Surrogate-model predictions

At the ML-estimated HSE06 level, one Mn atom in an interstitial position and an interstitial Si atom on neighbouring sites in diamond cubic Si (remark: shallow levels aren't counted) shows a location of ε(+1/0) above the valence band edge of 0.91 eV.

According to estimated HSE06, a complex of an O_Si substitution and selenium at a silicon site in 4H-SiC has a binding energy (positive if they attract) (O_Si(0) + Se_Si(+2) → O_Si–Se_Si(+2)) of 1.06 eV.

According to surrogate HSE06, the Al_Zr-Be_Zr complex in monoclinic ZrO2 has an energy lowering upon pairing, Al_Zr(0) + Be_Zr(+1) → Al_Zr–Be_Zr(+1) of 1.34 eV.

At the surrogate HSE06 level, Ag substituting for Ge next to an extra, interstitial F atom in rutile GeO2 shows an energy lowering upon pairing, Ag_Ge(0) + F_i(0) → Ag_Ge–F_i(0) of 1.14 eV.

According to ML-DFT-r2SCAN, interstitial vanadium diffusion in AlAs (1+ charge state) has a migration barrier of 1.19 eV.

At the ML-HSE06 level, Fe at an Al site next to Ga replacing an Al atom in α-Al2O3 (remark: shallow levels aren't counted) shows a -3/-4 level relative to the VBM of 8.09 eV.

At the estimated r2SCAN level, C-site W with an adjacent C vacancy in TiC (rock-salt) shows an energy barrier for diffusion (excluding formation) of 4.76 eV.

At the estimated HSE06 level, interstitial K paired with a K atom at an interstitial site in quartz (SiO2) in P3221 shows a binding energy with pair and constituents neutral of 3.9 eV.

At the ML-HSE06 level, the Be-on-Hf substitution and interstitial O on neighbouring sites in monoclinic HfO2 shows a binding energy (positive if they attract) (Be_Hf(0) + O_i(+1) → Be_Hf–O_i(+1)) of 2.04 eV.

According to surrogate r2SCAN, the P_Ge-V_Ge pair with charge -2 in germanium has a long-range migration barrier of 1.32 eV.

At the estimated r2SCAN level, La migration by the interstitial mechanism in C in Fd-3m (diamond-cubic, charge +1) shows a hopping barrier for long-range diffusion of 3.2 eV.

At the estimated HSE06 level, Ca on Sn's site next to Sc on Sn's site in rutile SnO2 in P42/mnm (remark: shallow levels aren't counted) shows a transition level above valence band (-1/-2) of 1.53 eV.